Rough figures, taken from calculations and perturbed at random.

Approximate DFT-r2SCAN puts the energy barrier for three-dimensional migration for interstitial C diffusion in tantalum(III) nitride (P-6m2, hexagonal, WC-type) at about 2.51 eV.
Our approximate DFT-r2SCAN estimate of the segregation energy from bulk In0.5Ga0.5P for the In0.5Al0.5P/In0.5Ga0.5P(001) heterojunction with an interfacial As_P defect (1.55×10¹⁴ per cm²) is -0.05 eV.
System: the monoclinic As2Te3(100)/tetragonal PbTiO3(100) interface; functional: approximate r2SCAN+rVV10 with HSE06 band edges; valence-band edge of As2Te3 above that of PbTiO3: about 1.1 eV.
This section concerns migration of the Fe(Al)–V(Al) pair in aluminum(III) oxide (C2/m, monoclinic, θ-phase, -3 charge state, unpaired electrons: 5), whose upper limit on E_mig for (1 0 0) in-plane diffusion in approximate DFT-r2SCAN is 2.87 eV.
[approximate DFT-r2SCAN] The peak energy of the highest guest-atom jump for migration of the Hf(Al)–V(Al) pair in aluminium arsenide (F-43m, cubic, zinc-blende, -2 charge state) is 0.37 eV.
Approximate DFT-HSE06 predicts the metastable trap depth Ec − Et (+4/+5) for Cl on O's site next to interstitial O in monoclinic ZrO2 (P21/c) (remark: Cl_O–O_i(+5) has rearranged away from the named sites; the host may rearrange around Cl_O–O_i(+5); Cl_O–O_i(+5) may not be converged) to be 4.38 eV.
The approximate r2SCAN (Ansatz, on VASP's structure, k points: 4) segregation energy ΔE_seg vs. bulk for the selenium impurity occupying germanium site 3 in plane 3, surrounded by 3 Ge and 1 Si, at an amorphous Ti0.62(Si,Ge)0.38 contact on Si0.5Ge0.5 (sample 4) is -1.23 eV.
When interstitial Fe diffusion in yttrium oxide fluoride (R-3m, rhombohedral, rhombohedral, +1 charge state, unpaired electrons: 3) is treated with approximate DFT-HSE06, the ΔEm for migration in the (0 0 1) plane is about 2.54 eV.
Result for B on Ge's site next to interstitial Li in diamond-cubic Ge (Fd-3m), approximate DFT-HSE06 level, pairing energy (n-type limit, EF = Ec, energy cost of separating the pair): 0.1 eV.
The approximate r2SCAN+rVV10 with HSE06 band edges functional places the hole barrier height for the orthorhombic Mo2C(101)/tetragonal HfO2(101) interface (remark: this method failed a lab check: a barrier's change between two metals on one substrate) at about 4.3 eV.
If you need the activation energy for diffusion (Ea) for migration of the Cu(Pt)–V(Pt) pair in platinum (Fm-3m, cubic, fcc), approximate DFT-r2SCAN gives 1.7 eV.
The pairing energy (neutral pair from neutral constituents, energy cost of separating the pair) that approximate DFT-HSE06 assigns to a nearest-neighbor Si(In)–Zn(In) pair in cubic indium monophosphide (F-43m, cubic) is 2.12 eV.
